crystal	space group	system	method	result
(010)-oriented BeAl2SnN4 surface	Pc, monoclinic	-	an ML model of the study of adsorption in HSE06+D4 (starting from r²SCAN+rVV10's structures)	HSE06-D4 adsorption energy of CO -1.40 eV
La2SiTe	I41/amd	(100) surface	ML-DFT (r2SCAN)	WF 3.48 eV